monoclinic Cl6IrTl3 (P2_1/c, No. 14) by ML-r²SCAN → r2SCAN Eg w/o SOC 2.03 eV
tetragonal GeScTi (P4/nmm, No. 129) by ML-r²SCAN → Drude plasma energy (maximum over directions) 3.12 eV